Surrogate-model predictions

{"compound": "hexagonal Os (0001)/SnSe (100) [Pnma] interface", "method": "ML-estimated r2SCAN+rVV10", "remark": "this method failed a lab check: work of separation", "interface separation energy [J/m²]": 1.64}
{"compound": "hexagonal AlTi4N3 (0001)/hexagonal SrAs (10-10) interface", "method": "ML-estimated r2SCAN+rVV10", "remark": "this method failed a lab check: work of separation", "interface separation energy [J/m²]": 2.47}
{"compound": "tetragonal Sr2ZnN2 (001)/tetragonal Rb2HgO2 (101) interface", "method": "ML-estimated r2SCAN+rVV10", "interface separation energy [J/m²]": 0.62}
{"compound": "F-43m Li2AgSb(100) on P42/ncm AuI(001)", "method": "ML-estimated r2SCAN+rVV10", "interface separation energy [J/m²]": 0.47}
{"compound": "cubic CoCr2O4 (110)/orthorhombic CaZrO3 (001) interface", "method": "ML-estimated r2SCAN+rVV10", "interface separation energy [J/m²]": 2.71}
{"compound": "cubic Ag (100)/rhombohedral Ni3Se2 (01-12) interface", "method": "ML-estimated r2SCAN+rVV10", "interface separation energy [J/m²]": 0.94}
{"compound": "cubic GaAs (111)A/rhombohedral NaLuS2 (0001) interface", "method": "ML-estimated r2SCAN+rVV10", "interface separation energy [J/m²]": 0.59}
{"compound": "I4/mcm Zr2Si(211) on R-3m Sb2Te2Se(0001)", "method": "ML-estimated r2SCAN+rVV10", "remark": "this method failed a lab check: work of separation", "interface separation energy [J/m²]": 1.46}
{"compound": "tetragonal Mo2N (001)/W (100) [Im-3m] interface", "method": "ML-estimated r2SCAN+rVV10", "interface separation energy [J/m²]": 4.7}
{"compound": "cubic TiRe (100)/cubic SrF2 (110) interface", "method": "ML-estimated r2SCAN+rVV10", "remark": "this method failed a lab check: work of separation", "interface separation energy [J/m²]": 0.69}
{"compound": "tetragonal W2B (211)/hexagonal Hf5Al3N (10-10) interface", "method": "ML-estimated r2SCAN+rVV10", "interface separation energy [J/m²]": 4.34}
{"compound": "Im-3m Mo(110) on Pm-3m FeRh(111)", "method": "ML-estimated r2SCAN+rVV10", "interface separation energy [J/m²]": 4.58}
{"compound": "cubic NdCd (100)/tetragonal CuGaS2 (110) interface", "method": "ML-estimated r2SCAN+rVV10", "remark": "this method failed a lab check: work of separation", "interface separation energy [J/m²]": 2.2}
{"compound": "cubic Mo3Ge (111)/cubic LaMg2 (111) interface", "method": "ML-estimated r2SCAN+rVV10", "interface separation energy [J/m²]": 2.98}
{"compound": "Co (0001)/anti-anatase-type Mo2N (001) interface", "method": "ML-estimated r2SCAN+rVV10", "remark": "this method has passed no lab check, and failed one on pairs that react", "work of interfacial separation per unit area [J/m²]": 3.66}
{"compound": "TiAl (101)/Ca-terminated orthorhombic perovskite-type CaSnO3 (010) interface", "method": "ML-estimated r2SCAN+rVV10", "remark": "this method failed a lab check: a work of adhesion's change between two substrates", "work of interfacial separation per unit area [J/m²]": 1.54}
{"compound": "Fm-3m YH2(110) on Fm-3m Au(100)", "method": "ML-estimated r2SCAN+rVV10", "interface separation energy [J/m²]": 2.23}
{"compound": "rhombohedral BaSnF6 (11-20)/trigonal SrMg2Sb2 (0001) interface", "method": "ML-estimated r2SCAN+rVV10", "interface separation energy [J/m²]": 0.61}
{"compound": "monoclinic V2O5 (001)/monoclinic Ga2O3 (100) interface", "method": "ML-estimated r2SCAN+rVV10", "interface separation energy [J/m²]": 0.18}
{"compound": "rhombohedral SrSn2As2 (0001)/orthorhombic Ni2Ge (001) interface", "method": "ML-estimated r2SCAN+rVV10", "interface separation energy [J/m²]": 1.83}
{"compound": "cubic Th (110)/tetragonal Ni3P (110) interface", "method": "ML-estimated r2SCAN+rVV10", "interface separation energy [J/m²]": 3.08}
{"compound": "hexagonal BeO (10-10)/tetragonal BaO2 (110) interface", "method": "ML-estimated r2SCAN+rVV10", "interface separation energy [J/m²]": 0.84}
{"compound": "tetragonal BPO4 (100)/rhombohedral KErTe2 (10-14) interface", "method": "ML-estimated r2SCAN+rVV10", "interface separation energy [J/m²]": 0.49}
{"compound": "rhombohedral NdAlO3 (11-20)/orthorhombic YAlO3 (100) interface", "method": "ML-estimated r2SCAN+rVV10", "interface separation energy [J/m²]": 3.14}
{"compound": "trigonal Ta2C (0001)/hexagonal Ta2AlC (0001) interface", "method": "ML-estimated r2SCAN+rVV10", "interface separation energy [J/m²]": 6.93}
{"compound": "Pm-3m PrCd(100) on I-42m Cu2ZnGeSe4(101)", "method": "ML-estimated r2SCAN+rVV10", "remark": "this method failed a lab check: work of separation", "interface separation energy [J/m²]": 3.06}
{"compound": "orthorhombic Ca2Si (011)/cubic Dy2O3 (110) interface", "method": "ML-estimated r2SCAN+rVV10", "interface separation energy [J/m²]": 1.37}
{"compound": "orthorhombic CuTe (001)/rhombohedral CdCl2 (0001) interface", "method": "ML-estimated r2SCAN+rVV10", "remark": "this method failed a lab check: work of separation", "interface separation energy [J/m²]": 0.22}
{"compound": "I222 Ag2BaSnS4(010) on I4/mcm TlInSe2(100)", "method": "ML-estimated r2SCAN+rVV10", "interface separation energy [J/m²]": 0.68}
{"compound": "cubic Ag (111)/monoclinic BiO2 (11-1) interface", "method": "ML-estimated r2SCAN+rVV10", "remark": "this method failed a lab check: work of separation", "interface separation energy [J/m²]": 1.33}
{"compound": "Ta (110)/rock salt-type LiF (110) interface", "method": "ML-estimated r2SCAN+rVV10", "remark": "this method failed a lab check: a work of adhesion's change between two substrates", "work of interfacial separation per unit area [J/m²]": 0.76}
{"compound": "C2/m TiO(20-1) on Pm-3m LiTl(100)", "method": "ML-estimated r2SCAN+rVV10", "interface separation energy [J/m²]": 1.27}